Estimates, from a fitted model

compound | ML-estimated low-frequency dielectric constant
LiFeRh₄O₈ (#216), 13
CoTi2SnO6, 47
CaAgLa₂Nb₃O₁₂, 44
RbMgVO4, 7.0
CN₂Nd₂O₂, 12
Dy₂NiO₄, 20
ordered CsMnBr₃.₅Cl₂.₅, 6.4
CuTeMoO₆ (#18), 14